ML-r²SCAN+rVV10 predicts that glassy Si-Au-B (15 at.% Au and 8 at.% B, balance Si, density 2.387 g/cm³) (remark: a learned potential made the glass) has a Young's modulus of 112 GPa.
ML-r²SCAN+rVV10 gives bilayer TaOsS4 (remark: this method failed a lab check) a work of separation of 0.36 J/m².
ML-r2SCAN gives Na2Er2ZrSe3S4 (space group C2) a bulk modulus of 40 GPa.
ML-r²SCAN+rVV10 with HSE06 band edges predicts that the AlAs(110)/Ga2Se3(010) interface has a valence offset (film less substrate) of 0.4 eV.
ML-r²SCAN with HSE06 band edges predicts that Zr on Y's site in K2YPbF9 (space group Cc) (in the growth that favours it most) (remark: further charges may be stable) has a formation energy with Fermi level in mid gap of -0.4 eV.
ML-r2SCAN gives CaAu2S2 (space group I41/amd, no. 141) an electronic permittivity of 7.2.
ML-DD-RSH-CAM gives a Cd-on-Se antisite defect in CaCd3Se4 (space group P-43m, no. 215) (remark: further charges may be stable) a transition level above valence band (0/-1) of 2.9 eV.
an ML model of a dielectric-dependent hybrid + SOC predicts that the β-Al0.25Ga1.75O3/β-Ga2O3 interface grown on β-Al1.25In0.5Ga0.25O3(−201) (remark: this method failed a lab check) has a hole barrier from the first layer into the second of 0.0 eV.
ML-r2SCAN predicts that HfTiSnC (space group P63mc) has a bulk modulus of 144 GPa.
ML-r2SCAN predicts that the SrPdAu2Ge (011) surface (space group Imm2, no. 44) has a work function of 3.2 eV.
ML-r²SCAN+rVV10 predicts that the VB(101) (CrB structure)/Ru(0001) interface (remark: this method failed a lab check) has a work of separation of 5.0 J/m².
ML-r²SCAN+rVV10 gives the (111) surface of BaSe (space group F-43m) an ionization energy of 4.2 eV.
ML-r2SCAN gives the interface between Sb3Ba and a-ZrO2 (remark: a learned potential made the glass) a unrelaxed work of separation of 1.2 J/m².
ML-r2SCAN gives MgNi2Bi (space group P-4, no. 81) a bulk modulus of 90 GPa.
ML-RPBE predicts that the (11-24) surface of MgBeTe2 (space group P63mc) has an adsorption energy of H2O by RPBE of -1.0 eV.
ML-r²SCAN+U predicts that the Ca3Ni4V(SO4)8 (11-1) surface (space group C2/m, no. 12) has a surface energy of 0.6 J/m2.
ML-r2SCAN gives ZnF2 (space group P42/mnm, no. 136) a formation energy of -2.6 eV/atom.
ML-r2SCAN predicts that YPdGe (space group P-62m, no. 189) has a phonon-limited resistivity at 300 K of 47 μΩ cm.
ML-r2SCAN predicts that AsP2S8I (space group C2/m) has a predicted band gap of 1.6 eV.
an ML model of a learned potential gives glassy Si31.8Y5.2O46.7N16.4 a density of 2.9 g/cm³.
ML-r2SCAN predicts that Ba2SmOsO6 (space group Fm-3m, no. 225) has a hole mass of 2.1 m_e.
ML-r2SCAN gives the interface between crystalline OsMg and a-ZrO2 (remark: a learned potential made the glass) a unrelaxed work of separation of 3.5 J/m².
ML-r²SCAN+rVV10 gives the Sr-terminated SrHfO3(010) (orthorhombic perovskite structure)/La(111) interface (remark: this method failed a lab check) a work of separation of 1.2 J/m².
an ML model of a dielectric-dependent hybrid + SOC predicts that the β-Ga2O3/β-AlGaO3 interface grown on β-Al0.5In0.25Ga1.25O3(001) (remark: this method failed a lab check) has an electron barrier from the first layer into the second of 0.9 eV.
ML-r²SCAN+rVV10 gives glassy scandium aluminum calcium oxide (Sc0.56Al0.32Ca0.12O1.44) (remark: a learned potential made the glass) a density of 3.5 g/cm³.
ML-r2SCAN predicts that (Pa,In)O_x-inserted amorphous SiO2/HfO2 at a cation dose of 3.6×10¹⁴ cm⁻² (50% Pa, 50% In) (remark: a learned potential made the glass; this method failed a lab check; the HfO2 is largely crystalline) has a threshold shift of -0.13 V.
ML-r2SCAN gives a-Bi-Ti-B-W (11 at.% Ti, 11 at.% B and 6 at.% W, balance Bi) (remark: a learned potential made the glass; the modulus is about 15% above a fully relaxed glass's) a Young's modulus of 35 GPa.
an ML model of a dielectric-dependent hybrid + SOC gives the LaAl0.5Sc0.5O3/KNbO3 interface grown on KNbO3(001) (remark: this method failed a lab check) a hole barrier from the first layer into the second of -0.1 eV.
ML-r2SCAN gives CuMg2InSe4 (space group Pmn21, no. 31) (at T = 300 K) an isotopically pure lattice thermal conductivity of 5 W/(m K).
an ML model of a dielectric-dependent hybrid + SOC gives KTa0.5Sb0.5O3/BiInO3 on LaSc0.25In0.75O3(001) (remark: this method failed a lab check) a hole barrier from the first layer into the second of -0.9 eV.
ML-r2SCAN gives a-SiO2/(Ca,B)O_x/a-HfO2 (Ca:B = 75:25 in the interlayer) (remark: a learned potential made the glass; this method failed a lab check; the HfO2 is largely crystalline) a threshold shift of -0.72 V.
ML-r²SCAN and r²SCAN+rVV10 gives Ag2ZnSiTeSe3 (space group Cm) a static dielectric constant of 10.